Properties predicted by machine learning for possibly hypothetical materials:

the BaSe(100)/Ge(100) heterojunction, lattice match 2 was studied in ML-r2SCAN+rVV10 with HSE06 band edges, where its valence offset (film less substrate) equals -2.0 eV.

Within ML-r²SCAN, Ag3ScSe4(001) [C2/m, #12] is found to have an adsorption energy of S by r2SCAN of 0.3 eV.